Mn3Ti7Ge2 in I4/mmm | ML-r²SCAN | small-sphere absorption in water over the 700–1350 nm range 4.15 μm²/μm³
LaCuAuSi2 in P4/nmm, tetragonal | ML-r²SCAN | width of the energy range where the principal components of Re ε differ in sign 0.000 eV
BiPaS4 in P2/m, monoclinic | ML-r²SCAN+rVV10 | DOS effective mass m*_DOS (holes) 1.53 mₑ
delta-tripotassium hexafluoroaluminate, at 300 K | ML-r²SCAN | frequency ω at which the normalized cumulative κL reaches 90% 233 1/cm
MoO(Ta2O7) in P-1 | ML-r²SCAN shifted to the HSE06 gap | predicted E_onset − Eg 0.578 eV
YLuS2Se in Cmc21, orthorhombic, chlorine substituting for sulfur, in the growth that favours it most | ML-r²SCAN with HSE06 band edges (remark: further charges may be stable) | formation energy E_f of the defect with charge +1 for a Fermi level at the top of the valence band -1.59 eV
La3CuIr in C2/m, monoclinic | ML-r²SCAN | minimum Drude plasma frequency over polarization directions 2.20 eV
K3SiH3Se2 in I4cm, tetragonal | ML-HSEsol | predicted minimum direct energy gap 3.94 eV
Ti8Pd4Pt9Rh3 in P3m1, trigonal | ML-r²SCAN | lowest plasma frequency ωp 1.74 eV
RbK2(CO3)2 in R-3m, rhombohedral | ML-r²SCAN | width of the energy range where the principal components of Re ε differ in sign 0.081 eV
La3YAl2In3Ge4 in P21, monoclinic | ML-r²SCAN | Im ε_inter at ħω = 2 eV 23.1
LaGa4 in C2/m | ML-r²SCAN | Im ε_inter at ħω = 1.5 eV 37.1
BaAgLiGeS4 in C2, monoclinic | ML-r²SCAN+rVV10 shifted to the HSE06 gap | predicted E_onset − Eg 1.008 eV
Ba3Al2N4 in Pnna, orthorhombic | ML-r²SCAN | total infrared absorption intensity 10014 km/mol
Ti6ZnCuMoIr7 in P4/mmm, tetragonal | ML-r²SCAN | cohesive energy (E_coh) 6.32 eV/atom
Mg2GaO2(BO3) in C2/c, monoclinic | ML-r²SCAN | net magnetization 0.000 μ_B/atom
Zr2Pd3Al5 in Cmc21 | ML-r²SCAN | characteristic Debye temperature Θ 395 K
LiSmSiO4 in Pnma, orthorhombic | ML-r²SCAN + SOC | magnitude of the conduction-band spin splitting 0.0 meV
Ca3Ir2Zn3 in Cmcm, orthorhombic | ML-r²SCAN | cohesive energy per atom with spin-orbit coupling (SOC) 3.34 eV/atom
AgCl (100)/ZnSnP2 (110) heterointerface | ML-r²SCAN+rVV10 with HSE06 band edges | conduction-band offset (AgCl minus ZnSnP2) -0.28 eV
Li8Cd4FeSn3Se12Te4 in Cm | ML-r²SCANh | volume 27.9 Å³/atom
nickel difluoride (NiF2) in P42/mnm, tetragonal | ML-r²SCAN | lattice contribution to the permittivity ε_latt 2.54
FrAgGeF6 in P21, monoclinic | ML-r²SCAN + SOC | spin-splitting parameter α of the valence band 0.0862 eV Å
S3H2O4 in P41212, tetragonal | ML-r²SCAN + SOC | magnitude of the conduction-band spin splitting 0.1 meV